crystal, method, remark, result
"Sr₀.₅Ca₀.₅Hf₀.₅Sn₀.₅O₃/CaHfO₃ interface, (001) orientation, at the in-plane lattice constant of LaGa₀.₂₅Sc₀.₇₅O₃", an ML model of a dielectric-dependent hybrid + SOC, this method failed a lab check, conduction band lineup (CaHfO₃ measured from Sr₀.₅Ca₀.₅Hf₀.₅Sn₀.₅O₃) 0.16 eV
KTaO3/K0.5Ag0.5NbO3 on K0.5Ag0.5NbO3(001), an ML model of a dielectric-dependent hybrid + SOC, this method failed a lab check, conduction band lineup (K₀.₅Ag₀.₅NbO₃ measured from KTaO₃) -0.60 eV
"β-Al₀.₅In₀.₂₅Ga₁.₂₅O₃/β-AlGaO₃ interface, (001) orientation, at the in-plane lattice constant of β-Sc₂O₃", an ML model of a dielectric-dependent hybrid + SOC, this method failed a lab check, conduction band lineup (β-AlGaO₃ measured from β-Al₀.₅In₀.₂₅Ga₁.₂₅O₃) 0.73 eV
SrTi0.25Ge0.75O3/KNbO3 on LaAl0.5In0.5O3(001), an ML model of a dielectric-dependent hybrid + SOC, this method failed a lab check, conduction band lineup (KNbO₃ measured from SrTi₀.₂₅Ge₀.₇₅O₃) -1.09 eV
"KNb₀.₅Ta₀.₅O₃/PbHfO₃ interface, (001) orientation, at the in-plane lattice constant of SrTiO₃", an ML model of a dielectric-dependent hybrid + SOC, this method failed a lab check, conduction band lineup (PbHfO₃ measured from KTa₀.₅Nb₀.₅O₃) 0.66 eV
"La₀.₅Bi₀.₅Al₀.₇₅Sc₀.₂₅O₃/LaAlO₃ interface, (001) orientation, at the in-plane lattice constant of KTa₀.₅Nb₀.₅O₃", an ML model of a dielectric-dependent hybrid + SOC, this method failed a lab check, conduction band lineup (LaAlO₃ measured from La₀.₅Bi₀.₅Al₀.₇₅Sc₀.₂₅O₃) 0.88 eV
BiGaO3/YLuO3 on Ba0.5Pb0.5TiO3(001), an ML model of a dielectric-dependent hybrid + SOC, this method failed a lab check, conduction band lineup (YLuO₃ measured from BiGaO₃) 2.89 eV
"β-Ga₂O₃/β-Al₁.₂₅In₀.₅Ga₀.₂₅O₃ interface, (010) orientation, at the in-plane lattice constant of β-AlIn₀.₂₅Ga₀.₇₅O₃", an ML model of a dielectric-dependent hybrid + SOC, this method failed a lab check, conduction band lineup (β-Al₁.₂₅In₀.₅Ga₀.₂₅O₃ measured from β-Ga₂O₃) 0.39 eV